Crystal  Method  Remark  Valence offset (film less substrate) [eV]
HfGeTe₄(010) (Cmc2₁)/Cu₂O(110) (Pn-3m) interface  ML-r2SCAN+rVV10 with HSE06 band edges  -  0.45
BaSe₃(001) (P-42₁m)/WSe₂(0001) (P6₃/mmc) interface  ML-r2SCAN+rVV10 with HSE06 band edges  -  -1.41
InN(11-20) (P6₃mc)/La₂O₂S(01-11) (P-3m1) interface  ML-r2SCAN+rVV10 with HSE06 band edges  -  0.67
Ca₃BN₃(110) (P4/mmm)/MgS(100) (Fm-3m) interface  ML-r2SCAN+rVV10 with HSE06 band edges  -  1.55
Ca₃BiN(100) (Pm-3m)/RuSi(100) (P2₁3) interface  ML-r2SCAN+rVV10 with HSE06 band edges  -  0.36
CdBr₂(0001) (P6₃mc) [4H polytype]/CaO(100) (Fm-3m) interface  ML-r2SCAN+rVV10 with HSE06 band edges  -  -2.61
BN(0001) (P6₃/mmc)/Ag₂SiS₃(10-1) (P2₁/c) interface  ML-r2SCAN+rVV10 with HSE06 band edges  -  -0.50
AgAlTe₂(101) (I-42d)/SnS₂(0001) (P-3m1) interface  ML-r2SCAN+rVV10 with HSE06 band edges  -  1.68
MoS₂(0001) (P6₃/mmc)/SmSF(001) (P4/nmm) interface  ML-r2SCAN+rVV10 with HSE06 band edges  4f levels left out  1.34
Ga₂Te₅(101) (I4/m)/K₂O(111) (Fm-3m) interface  ML-r2SCAN+rVV10 with HSE06 band edges  -  -0.55
CaMg₂As₂(0001) (P-3m1)/Mg₂Ge(111) (Fm-3m) interface  ML-r2SCAN+rVV10 with HSE06 band edges  -  -0.63
R-3m RbTmS2(0001) on Pm-3m BaZrO3(100)  ML-r2SCAN+rVV10 with HSE06 band edges  4f levels left out  3.62